Machine-learning estimates for known or invented materials:

When uranium-site tantalum (Ta_U) in uranium nitride (UN₂) (P6₃/mmc) is calculated with ML-HSE06 (remark: further charges may be stable), the (0/-1) level relative to the valence band maximum is 0.20 eV.
We ran ML-r2SCAN+rVV10 on amorphous Ni57Zr43 oxide (remark: a learned potential made the glass) and found that its Young's modulus is 125 GPa.